# Machine-learning estimates for materials that may not exist (not first-principles results)

| formula | symmetry | method | mean electron effective mass [electron masses] |
|---|---|---|---|
| CoTc2O8 | P-3m1 | ML-r²SCAN+U+rVV10 | 3.7 |